Surrogate-model predictions for real and hypothetical materials (not first-principles results):

ML-DFT-r2SCAN run on Hf2Mg2Ga5Co6 (R-3m) finished: modulus of rigidity = 69 GPa
ML-DFT-r2SCAN run on Ti3Mg2Ru (P4/mmm) finished: modulus of rigidity = 55 GPa